Estimates from a network trained on simulations for real and hypothetical materials (not simulated directly):

- S1 Te1 W1 (R3m): ML-r²SCAN+rVV10 (remark: without LO-TO splitting) top optical phonon 405 cm⁻¹
- Al6 Ge1 P8 Zn1 (Cm): ML-r2SCAN meta-GGA estimated band gap 1.28 eV